Compound; Space group; System; Functional; Remark; Result
Rh2Sn on InAlP2(001); -; -; ML-r2SCAN with HSE06 band edges; this method failed a lab check; barrier height ΦBn 1.20 eV
CaLaIn; Pnma, no. 62; -; ML-r2SCAN+rVV10; -; formation energy from the elements -0.53 eV atom⁻¹
ErSi3 (101); I4/mmm, no. 139; -; ML-r²SCAN; -; surface energy per unit area 1.02 J/m²
ScTi2Sn; Cmcm, no. 63; -; ML-r²SCAN; -; formation energy from the elements -0.45 eV atom⁻¹
Si0.54B0.46O0.625N0.764 glass; -; -; ML-r2SCAN+rVV10; a learned potential made the glass; Young's modulus E 123 GPa
ScAlSnF6; P3m1, no. 156; -; ML-r2SCAN+rVV10; without LO-TO splitting; highest optical phonon frequency at Γ 611 cm⁻¹
CaHfN2; R-3m; -; ML-r2SCAN+rVV10; -; formation energy from the elements -1.91 eV atom⁻¹
amorphous SiO2/HfO2 with a mixed-oxide dipole layer (50% Al, 50% Hg); -; -; ML-r²SCAN; "a learned potential made the glass; this method failed a lab check; the HfO2 is largely crystalline"; ΔVt -0.457 V
ScTaO4; Pbcn, no. 60; Vac_O migration, ion charge: -2, path: the easiest; ML-r2SCAN on a learned potential's paths; -; activation energy for migration 1.13 eV
Li3Mn2Al3O8; F-43m, no. 216; at a temperature of 300 K; ML-r2SCAN+U; -; lattice thermal conductivity without isotope scattering 12.4 W m⁻¹ K⁻¹
cubic SrZrO3(100) with a NaInS2(10-14) overlayer; -; -; ML-r2SCAN+rVV10; this method failed a lab check; work per unit area to separate the interface into two free surfaces 1.36 J/m²
AgS; Fm-3m, no. 225; -; ML-r²SCAN; -; formation energy from the elements -0.01 eV atom⁻¹
monolayer α-In2Se3 (octahedral In down) on Mo(111); -; -; ML-r2SCAN+rVV10; -; Wad (unrelaxed) 4.28 J/m²
Ir(111) on BeO(11−20) (wurtzite structure); -; -; ML-r2SCAN+rVV10 with HSE06 band edges; -; barrier height ΦBn 5.76 eV
Y2Rh2Sn; Immm; -; ML-r2SCAN+rVV10; -; formation energy from the elements -0.90 eV atom⁻¹
LaTiOsO6; P312, no. 149; -; ML-r2SCAN+U and HSE06; -; optical dielectric constant 4.95
BaB4O7; Pmn21, no. 31; B_i, growth conditions most conducive to defect formation; ML-r2SCAN with HSE06 band edges; further charges may be stable; formation energy ΔEf with the Fermi level at the center of the bandgap 5.31 eV
junction between β-AlGaO3 and β-In0.25Al0.75GaO3 on β-Al0.5Ga1.5O3(−201); -; -; an ML model of a dielectric-dependent hybrid + spin-orbit coupling; this method failed a lab check; conduction band offset of β-Al0.75In0.25GaO3 with respect to β-AlGaO3 -0.35 eV
C6H5Ag2BrO5S; P21/c, no. 14; -; ML-r2SCAN+rVV10; -; formation energy from the elements -0.43 eV atom⁻¹
Mg3CaO4 (210); Pmn21, no. 31; -; ML-r²SCAN; -; E_vac − E_VBM 4.92 eV
Sb21Te55Se24 glass; -; -; ML-HSE06; a learned potential made the glass; estimated band gap (tail states excluded) 1.20 eV
Be2SiON2; P63mc, no. 186; -; an ML model of an optimally tuned hybrid with spin-orbit coupling; -; estimated energy gap 8.01 eV
C4H24B2MgN4; P21212; neutral Mg vacancy, Mg-rich; ML-r²SCAN; -; energy of formation 6.28 eV
La4Si2PdS3O11 (011); Pbcm, no. 57; -; ML-r²SCAN; -; surface energy per unit area 0.81 J/m²
Si0.68Al0.26B0.06O1.679N0.107 glass; -; -; ML-r2SCAN+rVV10; a learned potential made the glass; Young's modulus E 81 GPa
bilayer WCu2Se4; -; -; ML-r2SCAN+rVV10; this method failed a lab check; energy per unit area required to separate the layers 0.311 J/m²
GdPSeS3 (20-1); P21/m, no. 11; from the bulk band edges; ML-r2SCAN+rVV10; -; E_vac − E_VBM 6.29 eV
TiAl contact on 3C-SiC(100); -; -; ML-r²SCAN; -; interfacial energy 1.72 J/m²
Mn3LaTiSb3O12 (02-21); R-3m, no. 166; -; ML-r²SCAN; -; surface energy per unit area 0.63 J/m²
Mg4O3S (110); Pmn21, no. 31; -; ML-r2SCAN+rVV10; -; E_vac − E_VBM 5.59 eV
Ru2HfGa (110); Fm-3m, no. 225; -; ML-r²SCAN; -; E_vac − EF 4.40 eV
CaMg9Al3; C2/m; -; ML-r²SCAN; -; plasma energy 5.00 eV